Machine-learning estimates, not calculations

1. bixbyite In2O3 (Ia-3), C atom occupying an O site next to Ta in place of one In atom: surrogate HSE06 (remark: shallow levels aren't counted) thermodynamic charge transition level (+2/+1) from the valence band 2.34 eV